Estimates, from a fitted model

For each compound: ML-estimated E_g [eV]; ML-estimated thermal conductivity [W/(m K)]; ML-estimated Vickers hardness [HV]; ML-estimated Debye temperature [kelvin]; ML-estimated static relative permittivity
ZnAlAsSe 2.5 8.0 359 316 10.0
Sm2Hf2O7 5.0 1.96 1283 459 27.8
CsGaInP$_{2}$HO$_{9}$ 4.9 1.94 505 382 7.8
Rb$_{3}$Sb$_{1.01}$Bi$_{0.99}$Cl$_{9}$ 2.7 0.359 67 162 13.3
K$_{6}$Ta$_{1.76}$Nb$_{2.24}$Se$_{22}$ 1.5 0.69 114 162 11.6
Ce$_{0.68}$Y$_{1.32}$O$_{3}$ 3.2 3.48 877 432 16.6
La$_{5}$P$_{2}$S$_{9}$Cl$_{3}$ 3.1 1.23 246 261 13.0
NaY(W$_{2}$O$_{5}$)$_{2}$ 1.1 3.78 1163 391 16.3